Task: estimate the ML-r²SCAN result for double perovskite Ca2AlNbO6.
Answer: maximum IR mode intensity 1402 km/mol

Q: What does ML-r²SCAN+U and HSE06 give for orthorhombic Na2MnTl4AgF12 (space group Pnma)?
A: The maximum IR mode intensity is 645 km/mol.

Task: estimate the ML-r²SCAN result for RbCO (space group I4/mmm).
Answer: maximum IR mode intensity 902 km/mol

Task: estimate the ML-r²SCAN+rVV10 and r²SCAN result for orthorhombic ZnBr2 (space group Ibam).
Answer: maximum IR mode intensity 125 km/mol

Q: What does ML-r²SCAN give for tetragonal MgZnGe2As4 (space group I-4)?
A: The maximum IR mode intensity is 522 km/mol.

Task: estimate the ML-r²SCAN result for triclinic La3DyTaCu9O22 (space group P-1).
Answer: maximum IR mode intensity 3043 km/mol

Q: What does ML-r²SCAN+rVV10 and r²SCAN give for tetragonal HgZnS2 (space group P-4m2)?
A: The maximum IR mode intensity is 688 km/mol.

Task: estimate the ML-r²SCAN result for Y3HS3O (space group Pna21).
Answer: maximum IR mode intensity 1071 km/mol

Q: What does ML-r²SCAN and HSE06 give for tetragonal Cu2MnGeS4 (space group I-4)?
A: The maximum IR mode intensity is 557 km/mol.

Q: What does ML-r²SCAN give for cubic Zr3GeO8 (space group P-43m)?
A: The maximum IR mode intensity is 5152 km/mol.

Q: What does ML-r²SCAN give for melilite-type Dy2Be2GeO7?
A: The maximum IR mode intensity is 1381 km/mol.

Q: What does ML-r²SCAN give for cubic Zn4Al6O13 (space group I-43m)?
A: The maximum IR mode intensity is 5785 km/mol.